Estimated by a model fitted to DFT

Gd2BiO2(001) with a CoGe(001) overlayer by estimated r²SCAN+rVV10 -> work of separation W_sep 2.66 J/m²
I4/mmm In(101) on P6/mmm LaCu2(0001) by estimated r²SCAN+rVV10 -> work of separation W_sep 2.05 J/m²
GaO2H(100) with a tetragonal YSi2(001) overlayer by estimated r²SCAN+rVV10 (remark: this method failed a lab check: work of separation) -> work of separation W_sep 0.38 J/m²
P213 PtAl(111) on R-3 CrGeTe3(0001) by estimated r²SCAN+rVV10 (remark: this method failed a lab check: work of separation) -> work of separation W_sep 1.39 J/m²
Pb(001) on a C40-type NbSi2(11−21) substrate by estimated r²SCAN+rVV10 (remark: this method has passed no lab check, and failed one on pairs that react) -> work of separation W_sep 1.44 J/m²
Os(0001) on an In2O3(0001) (corundum type) substrate by estimated r²SCAN+rVV10 (remark: this method failed a lab check: a work of adhesion's change between two substrates) -> work of separation W_sep 1.26 J/m²
Ce(001) on a Mo-terminated cubic perovskite-type SrMoO3(001) substrate by estimated r²SCAN+rVV10 (remark: this method has passed no lab check, and failed one on pairs that react) -> work of separation W_sep 2.86 J/m²
β-W(110) with a FeNi(001) overlayer by estimated r²SCAN+rVV10 -> work of separation W_sep 5.39 J/m²